formula & functional & remark & result \\
\hline
Pca21 ZrO2(210)/I-42d CuGaS2(101) heterojunction & ML-r²SCAN+rVV10 with HSE06 band edges & - & VBO (ZrO2 − CuGaS2) -2.87 eV \\
I-42m NiSi3P4(102) on P-4m2 Ga2AsP(100) [zincblende (110)] & ML-r²SCAN+rVV10 with HSE06 band edges & - & VBO (NiSi3P4 − Ga2AsP) 0.36 eV \\
Fd-3m C(110)/Pnma LaAsTe(001) heterojunction & ML-r²SCAN+rVV10 with HSE06 band edges & - & VBO (C − LaAsTe) -1.21 eV \\
Fm-3m GeTe(100)/Pca21 ZrO2(100) heterojunction & ML-r²SCAN+rVV10 with HSE06 band edges & - & VBO (GeTe − ZrO2) 4.27 eV \\
Fm-3m NaCl(100)/F-43m BN(111)A heterojunction, fit 4 & ML-r²SCAN+rVV10 with HSE06 band edges & - & VBO (NaCl − BN) -1.86 eV \\
C2/c PrNbO4(010)/I4/mcm KN3(112) heterojunction & ML-r²SCAN+rVV10 with HSE06 band edges & 4f levels left out & VBO (PrNbO4 − KN3) -1.14 eV \\
I41/amd TbPO4(100)/P42/mbc PdSe(110) heterojunction & ML-r²SCAN+rVV10 with HSE06 band edges & 4f levels left out & VBO (TbPO4 − PdSe) -2.68 eV \\
Cmce BaB2Se6(001)/P2/c GdTaO4(001) heterojunction & ML-r²SCAN+rVV10 with HSE06 band edges & 4f levels left out & VBO (BaB2Se6 − GdTaO4) 2.41 eV \\